# Estimates from a network trained on simulations for real and hypothetical materials

We ran ML-DFT (r2SCAN) on a-Al$_{0.66}$Ga$_{0.25}$P$_{0.09}$O$_{1.59}$ (remark: a learned potential made the glass) and found that its static relative permittivity is 8.5.

We ran ML-DFT (r2SCAN) on crystalline Ti$_3$AlN$_4$ on top of amorphous Al$_2$O$_3$, with 7 O/nm² at the interface (remark: a learned potential made the glass; this method failed a lab check) and found that its WF_eff is 5.77 eV.

We ran ML-r²SCAN with HSE06 band edges on a Ge interstitial in ordered Sn$_{0.5}$Ge$_{0.5}$O$_2$ [I4$_1$md] (in the growth that favours it most) (remark: further charges may be stable) and found that its defect formation energy E^f for a mid-gap Fermi level is -0.36 eV.

We ran ML-r²SCAN+rVV10 on amorphous Si50Ta21Zn20O9 oxide (remark: a learned potential made the glass) and found that its formation energy E$_f$ is -2.76 eV atom⁻¹.

When Nb solute in Au at 550 K is calculated with ML-DFT (r2SCAN), the grain-boundary segregation free energy ΔG$_{seg}$ is -0.20 eV.

We ran ML-r²SCAN+rVV10 on Pu(IO3)4 [P42/n] and found that its lattice contribution to the thermal conductivity at 300 K (directional average, single isotope per element, r2SCAN + BTE) is 1.69 W/m-K.

When LaSmSiO5 [P21/c] is calculated with ML-r²SCAN+rVV10, the m$_h$* is 3.3 m_e.

We ran ML-hybrid DFT (HSE06) on the (010) surface plane of ordered MgSb$_{0.5}$P$_{1.5}$ [Cmc2$_1$] (from the bulk band edges) and found that its valence band maximum below the vacuum level is 5.71 eV.

We ran ML-DFT (r2SCAN) on amorphous SiO$_2$/HfO$_2$ with a mixed-oxide dipole layer (75% Nb, 25% Pa) (remark: a learned potential made the glass; this method failed a lab check; the HfO2 is largely crystalline) and found that its Vth change is -0.216 V.

When In0.125Ga0.875As0.625Sb0.375/AlAs0.625Sb0.375 on InP(001) is calculated with ML-HSE06 + spin-orbit coupling (remark: this method failed a lab check), the hole barrier from In$_{0.125}$Ga$_{0.875}$As$_{0.625}$Sb$_{0.375}$ into AlAs$_{0.625}$Sb$_{0.375}$ is 0.47 eV.

When Zr2Ag on 6H-SiC(000-1) is calculated with ML-DFT (r2SCAN), the interfacial energy per unit area (γ$_{int}$) is 0.97 J/m^2.

When CaSrNCl [P$\bar{1}$] is calculated with ML-GW (G₀W₀@r²SCAN), the estimated VBM–CBM gap is 3.40 eV.

When LaRhF6 [R-3] is calculated with ML-DFT (r2SCAN), the enthalpy of formation is -3.08 eV atom⁻¹.

When the Ga_Ni–Ni_Ga double antisite in Ga$_2$Ni$_5$ [Ibam] (charge: 0) is calculated with ML-DFT (r2SCAN), the defect formation energy E$_{form}$ of a closely spaced antisite pair is 0.81 eV.

We ran ML-r²SCAN with HSE06 band edges on CaAu$_5$ on an AlN (000$\bar{1}$) substrate (remark: this method failed a lab check) and found that its Schottky barrier Φ$_n$ is 2.54 eV.

We ran ML-DFT (r2SCAN) on the (0001) surface plane of In$_3$OsBe$_4$ [P$\bar{3}$1m] and found that its work function is 4.19 eV.

When the Rh (111)/aluminium diboride-structured YB$_2$ (10$\bar{1}$1) interface is calculated with ML-r²SCAN+rVV10 (remark: this method failed a lab check), the work of separation (WoS) is 4.08 J/m^2.

We ran ML-DFT (r2SCAN) on SnTi$_4$Ge$_2$S [P$\bar{6}$m2] and found that its estimated VBM–CBM gap is 0.00 eV.

We ran ML-DFT (r2SCAN) on PaAcC$_2$ [R$\bar{3}$m] and found that its shear elastic modulus is 57 GPa.

We ran ML-r²SCAN+rVV10 on C$_{10}$H$_{13}$BrO$_4$S [P$\bar{1}$] and found that its enthalpy of formation is -0.29 eV atom⁻¹.

We ran ML-DD-RSH-CAM on a Pt substitutional on As in BaAs$_2$ [Pc] (remark: further charges may be stable) and found that its (−/0) thermodynamic transition level above the valence band edge is 0.48 eV.

When amorphous Si90Ti6Mg4 oxynitride with 13% N is calculated with an ML model of a learned potential, the ρ is 2.38 g/cm³.

When the (111) surface plane of Re$_2$RhMg [Fm$\bar{3}$m] is calculated with ML-DFT (r2SCAN), the work function is 3.79 eV.

We ran an ML model of the study of adsorption in HSE06+D4 (starting from r²SCAN+rVV10's structures) on the (10$\bar{1}$0) surface plane of Sr$_3$AsP$_2$ [P$\bar{6}$2m] and found that its ΔE$_{ads}$(CO) at the HSE06-D4 level is -0.95 eV.

When Ca on a GaN (000$\bar{1}$) substrate is calculated with ML-DFT (r2SCAN), the interfacial energy per unit area (γ$_{int}$) is -0.24 J/m^2.

When Mn on Ge's site in ZnGeAs2 [I-42d] is calculated with ML-r²SCAN with HSE06 band edges (remark: further charges may be stable), the (−/0) thermodynamic transition level above the valence band edge is 0.25 eV.

We ran ML-DFT (r2SCAN) on the (100) surface plane of Al$_{14}$Ga$_{13}$ [Im$\bar{3}$m] and found that its work function is 4.25 eV.

When Ba solute in Pt at 900 K is calculated with ML-DFT (r2SCAN), the grain-boundary segregation free energy ΔG$_{seg}$ is -1.90 eV.

When a Ga-on-Ni antisite defect in GaNiLa$_2$Se$_5$ [Cmc2$_1$] (in the growth that favours it most) is calculated with ML-r²SCAN+rVV10 with HSE06 band edges (remark: further charges may be stable), the defect formation energy E^f for a mid-gap Fermi level is 0.38 eV.

We ran ML-DFT (r2SCAN) on Ir$_3$MnZr$_2$ [R$\bar{3}$m] and found that its bare plasma frequency ω$_{pl}$ is 2.81 eV.

When the Rh (110)/1L PdS$_2$ junction is calculated with ML-r²SCAN+rVV10 with HSE06 band edges (remark: this method failed a lab check), the Schottky barrier Φ$_n$ is 0.87 eV.

When a-Zr$_{0.53}$Y$_{0.36}$Ba$_{0.11}$O$_{1.71}$ is calculated with ML-r²SCAN+rVV10 (remark: a learned potential made the glass), the tensile modulus is 111 GPa.